ML-DFT (r2SCAN) gives Zr5GeTa3 [P63/mcm] an interband ε2 (0.5 eV) of 94. ML-DFT (r2SCAN) predicts that orthorhombic Zn5Sn [#65] has an interband ε2 (0.5 eV) of 109. ML-DFT (r2SCAN) predicts that tetragonal Hf15Mg4Al30V6 [#79] has an interband ε2 (0.5 eV) of 71. ML-DFT (r2SCAN) gives monoclinic NiRhGe [#11] an interband ε2 (0.5 eV) of 58. ML-DFT (r2SCAN) predicts that tetragonal CaAuAl [#129] has an interband ε2 (0.5 eV) of 35. ML-DFT (r2SCAN) gives hexagonal Li3La8LuSi12 [#174] an interband ε2 (0.5 eV) of 30. ML-DFT (r2SCAN) gives hexagonal SrZnAl9 [#194] an interband ε2 (0.5 eV) of 164. ML-DFT (r2SCAN) predicts that orthorhombic CaYCo2 [#31] has an interband ε2 (0.5 eV) of 33. ML-DFT (r2SCAN) predicts that tetragonal Zr5InSb2 [#140] has an interband ε2 (0.5 eV) of 64. ML-DFT (r2SCAN) predicts that monoclinic Ti6IrPt5 [#12] has an interband ε2 (0.5 eV) of 42. ML-DFT (r2SCAN) predicts that Ca3Rh8Bi [R3m] has an interband ε2 (0.5 eV) of 89. ML-DFT (r2SCAN) gives tetragonal Ba3Mg3In3Pt [#99] an interband ε2 (0.5 eV) of 42.